{"compound": "Al-terminated LiAlO2(101)/Cu3Au(111) interface", "method": "ML-r2SCAN+rVV10", "equilibrium interface separation deq [Å]": 1.72}
{"compound": "Ta-terminated Ta2N(10−11)/Pt(111) interface", "method": "ML-r2SCAN+rVV10", "equilibrium interface separation deq [Å]": 1.59}
{"compound": "Fe(110) on BeO(10−10) (wurtzite structure)", "method": "ML-r2SCAN+rVV10", "equilibrium interface separation deq [Å]": 2.17}
{"compound": "Nb(110) on LiF(110) (rock salt structure)", "method": "ML-r2SCAN+rVV10", "equilibrium interface separation deq [Å]": 2.42}
{"compound": "VN(001)/NiAl(110) interface", "method": "ML-r2SCAN+rVV10", "equilibrium interface separation deq [Å]": 2.12}
{"compound": "Cu(001) on B-ended ZrB2(0001) (aluminium diboride structure)", "method": "ML-r2SCAN+rVV10", "equilibrium interface separation deq [Å]": 1.76}
{"compound": "Sn(100) on SrVO3(110) (cubic perovskite structure)", "method": "ML-r2SCAN+rVV10", "equilibrium interface separation deq [Å]": 2.19}
{"compound": "YAlO3(100)/CuZn(110) interface", "method": "ML-r2SCAN+rVV10", "equilibrium interface separation deq [Å]": 2.12}